trigonal Si₃N₄(101̄0) on a Ca₄As₂O(001) substrate by ML-r2SCAN+rVV10 with HSE06 band edges → valence band lineup (Si₃N₄ measured from Ca₄As₂O) -2.20 eV
MgTi₂O₅(110) on a ZnF₂(101) substrate by ML-r2SCAN+rVV10 with HSE06 band edges → valence band lineup (MgTi₂O₅ measured from ZnF₂) 1.34 eV
R-3m YOF(01-12) on R-3m BaTiF6(01-12) by ML-r2SCAN+rVV10 with HSE06 band edges → valence band lineup (YOF measured from BaTiF₆) 2.69 eV
FeSi(110) on a Si(100) substrate, lattice match 4 by ML-r2SCAN+rVV10 with HSE06 band edges → valence band lineup (FeSi measured from Si) -0.15 eV
AlF₃(101̄4) on a TiS₂(0001) substrate by ML-r2SCAN+rVV10 with HSE06 band edges → valence band lineup (AlF₃ measured from TiS₂) -6.66 eV
Si(110) on a Cu₃VSe₄(110) substrate by ML-r2SCAN+rVV10 with HSE06 band edges → valence band lineup (Si measured from Cu₃VSe₄) 0.41 eV
Pnma Sr3SiO(100) on R-3m RbHoS2(11-20) by ML-r2SCAN+rVV10 with HSE06 band edges (remark: 4f levels left out) → valence band lineup (Sr₃SiO measured from RbHoS₂) 2.97 eV
CuBr(110) on a Sr₂Ta₂O₇(010) substrate by ML-r2SCAN+rVV10 with HSE06 band edges → valence band lineup (CuBr measured from Sr₂Ta₂O₇) 2.58 eV
Ta₂O₅(111) on a SrO(100) substrate by ML-r2SCAN+rVV10 with HSE06 band edges → valence band lineup (Ta₂O₅ measured from SrO) -1.24 eV
SrTiO₃(100) on a Ba₂ZrO₄(001) substrate by ML-r2SCAN+rVV10 with HSE06 band edges → valence band lineup (SrTiO₃ measured from Ba₂ZrO₄) 0.28 eV
KNdS₂(0001) on a Ge₂ON₂(110) substrate by ML-r2SCAN+rVV10 with HSE06 band edges (remark: 4f levels left out) → valence band lineup (KNdS₂ measured from Ge₂ON₂) 2.40 eV
Fm-3m KF(100) on P63/mmc WSe2(0001) by ML-r2SCAN+rVV10 with HSE06 band edges → valence band lineup (KF measured from WSe₂) -2.94 eV